{"formula": "Ga₉Rh₃Sb₂", "sg": "#15", "case": "(10-1) surface", "xc": "ML-r2SCAN meta-GGA", "surface energy per unit area [J m-2]": 0.88}